Compound & Symmetry & System & Functional & Remark & Result \\
\hline
cobalt (0001)/monolayer palladium disulfide contact & - & - & ML-r2SCAN+rVV10 with HSE06 band edges & this method failed a lab check & Schottky barrier Φ$_n$ 0.76 eV \\
Se$_{0.38}$S$_{0.25}$W$_{0.22}$As$_{0.15}$ glass & - & - & ML-r2SCAN with HSE06's shift & a learned potential made the glass; this method failed a lab check & predicted Tauc gap 1.76 eV \\
Ni$_3$Ge/gallium antimonide (100) interface & - & - & ML-r2SCAN & - & specific interface energy γ$_i$ 0.94 J/m² \\
RaEu$_2$NiO$_5$ & Immm & - & ML-r2SCAN+U & - & ω$_p$ 0.65 eV \\
C6H11PO2 & P-1 & - & ML-r2SCAN+rVV10 & - & effective hole mass 8.5 m₀ \\
Ni3Cu2O5 & Immm & (123) surface, from the bulk band edges & ML-HSE06 & - & ionization potential 5.59 eV \\
Cs2NaErCl6 & Fm-3m & Ba on Cs's site & ML-r2SCAN+rVV10 with HSE06 band edges & further charges may be stable; 4f levels left out & transition level ε(0/+) measured from the VBM 5.67 eV \\
Na$_3$Gd(BO$_3$)$_2$ & P2$_1$/c & - & ML-r2SCANh & - & ΔH$_f$ -2.70 eV per atom \\
Zr$_6$FeAl$_2$/cadmium selenide (0001) interface & - & - & ML-r2SCAN & - & specific interface energy γ$_i$ -0.70 J/m² \\
gallium nitride–Ta$_{0.6}$Sr$_{0.4}$O$_{2.1}$ interface & - & - & ML-r2SCAN with hybrid band edges & a learned potential made the glass; this method failed a lab check & conduction-edge offset (insulator relative to the semiconductor) 1.87 eV \\
Pd$_2$Ag$_{11}$Ga$_7$ & P4/mmm & (113) face & ML-PBEsol & - & workfunction 4.54 eV \\
InAs0.5P0.5/Cd0.25Mg0.75S0.1875Te0.8125 on Zn0.75Cd0.25Te(001) & - & - & ML-HSE06 with spin–orbit coupling & this method failed a lab check & conduction band offset (second layer relative to the first layer) 1.23 eV \\
molybdenum dioxide (100) (P2$_1$/c) deposited on phosphorus (010) (Cmce) & - & - & ML-r2SCAN+rVV10 with HSE06 band edges & this method failed a lab check & Schottky barrier Φ$_n$ 0.17 eV \\
K on CdZnTe2(001) & - & - & ML-r2SCAN & - & specific interface energy γ$_i$ -2.14 J/m² \\
amorphous Ta61N31Zr8 at 2.881 g/cm³ & - & - & ML-r2SCAN & a learned potential made the glass & ε$_s$ 17.5 \\
amorphous Ag61Al31P8 oxide & - & - & ML-r2SCAN with HSE06's shift & a learned potential made the glass; this method failed a lab check & predicted Tauc gap 2.69 eV \\
K2H7As3O9 & P-1 & (010) surface, from the bulk band edges & ML-r2SCAN & - & ionization potential 6.48 eV \\
ordered Ti$_{0.75}$Hf$_{0.25}$N & Pm$\bar{3}$m & - & ML-PBEsol & - & ρ(300 K) 15.9 μΩ cm \\
Sc$_4$Cr$_7$Ge$_6$ & Im$\bar{3}$m & - & ML-r2SCAN & - & G-modulus 74 GPa \\
CuNiAs$_4$O$_{12}$ & P$\bar{1}$ & - & ML-r2SCAN+U & - & compression modulus 132 GPa \\
CaHf$_2$Ir$_3$Sb$_3$ & Cc & - & ML-r2SCAN & - & predicted energy gap 0.78 eV \\
monoclinic UBa$_2$Li$_2$S$_5$ & C2/m, #12 & - & ML-r2SCAN & - & r2SCAN high-frequency relative permittivity 5.18 \\
Hf$_9$Si$_3$As$_5$Se$_4$ & P$\bar{4}$2m & - & ML-PBEsol & - & ρ(300 K) 19.6 μΩ cm \\
Cd$_3$Al gate electrode on zirconia & - & - & ML-r2SCAN & a learned potential made the glass; this method failed a lab check & effective work function of the metal on the dielectric 3.74 eV \\
Mg2GaSbN4 & Pmn21 & Ni on Ga's site & an ML model of the study of a defect (r2SCAN, against HSE06's band edges) & further charges may be stable & defect formation energy E$_f$ (E$_F$ at midgap, most favorable chemical potentials) 2.49 eV \\
I-42m Cu2ZnGeSe4(001) on Fm-3m CaS(100) & - & - & ML-r2SCAN+rVV10 with HSE06 band edges & - & valence band offset (film relative to the substrate) 1.11 eV \\
Nb & Im-3m & dilute Rh solute & ML-r2SCAN & - & enthalpy of dissolution of the solute from its elemental form -1.41 eV \\
TlLa$_4$AlTiTa$_4$O$_{20}$ & P2$_1$ & - & ML-r2SCAN+U & - & predicted energy gap 2.36 eV \\
La$_{0.57}$Ta$_{0.43}$O$_{1.93}$ glass & - & - & ML-r2SCAN+rVV10 & a learned potential made the glass & material density 7.13 g/cm³ \\
BaSr$_6$Ca$_8$ & R$\bar{3}$ & (10$\bar{1}$4) face & ML-r2SCAN & - & surface energy σ 0.41 J/m² \\
PdPt$_2$B$_2$ & Cc & - & ML-r2SCAN & - & compression modulus 217 GPa \\
cadmium cyanamide (11$\bar{2}$0) (R$\bar{3}$m)/calcium oxide (100) (Fm$\bar{3}$m) interface & - & - & ML-r2SCAN+rVV10 with HSE06 band edges & - & valence band offset (film relative to the substrate) 0.68 eV \\